Estimates from a network trained on simulations for possibly hypothetical materials (not calculations):

[ML-r²SCAN+rVV10] rhombohedral CrGeTe3(0001)/cubic GaAs(110) stack, coincidence cell 3 (remark: this method failed a lab check): work of separation per unit area = 0.26 J/m^2
[ML-r²SCAN+rVV10] tetragonal Zr3Te(110)/hexagonal Pm(0001) stack (remark: this method failed a lab check): work of separation per unit area = 2.62 J/m^2